A fitted model's guesses (not simulated directly).

We ran ML-DFT-PBEsol on LaMnZn9Fe4Rh6 (space group I4/mmm) and found that its ρ(300 K) is 33.9 μΩ-cm.
When intermetallic BaPd2Bi2 (space group No. 12) is calculated with ML-DFT-r2SCAN, the bulk elastic modulus is 58 GPa.
When InGaGe2Te (space group No. 1) is calculated with ML-r2SCAN+rVV10, the estimated band gap is 0.34 eV.
When ordered GaGe0.5Si0.5Te (space group No. 160) is calculated with ML-DFT-HSE06 (remark: without LO-TO splitting), the top zone-centre optical mode is 407 cm^-1.
When amorphous Hf88Ni12 oxide is calculated with ML-r2SCAN with HSE06's shift (remark: a learned potential made the glass; this method failed a lab check), the estimated Tauc gap energy E_T is 4.89 eV.
We ran ML-DFT-r2SCAN on amorphous Ti0.82Y0.13Si0.05OxNy (N/(N+O) = 0.35) (remark: a learned potential made the glass) and found that its dielectric constant κ (static) is 31.4.
When the manganese iron sulfide MnFe3S8 (space group No. 148) is calculated with ML-DFT-HSE06, the high-frequency dielectric constant ε_∞ is 13.7.
When the (102) facet of hafnium titanium nickel antimonide HfTi2Ni4Sb4 (space group No. 121) is calculated with ML-DFT-r2SCAN, the surface energy γ is 1.63 J/m².
We ran ML-DFT-r2SCAN on NaBH2 (space group No. 63) and found that its bulk elastic modulus is 29.8 GPa.
When amorphous Ti0.8Ba0.2O1.8 deposited on InP is calculated with ML-r2SCAN with hybrid band edges (remark: a learned potential made the glass; this method failed a lab check), the conduction band offset (CBO, Ti0.8Ba0.2O1.8 relative to InP) is 1.66 eV.
We ran ML-DFT-r2SCAN on the (100) surface of Mg2CaNi (space group Pnma) and found that its work function Φ is 2.93 eV.
When PuZrGa2Ag2S8 (space group P-1) is calculated with ML-DFT-r2SCAN, the static relative permittivity is 17.5.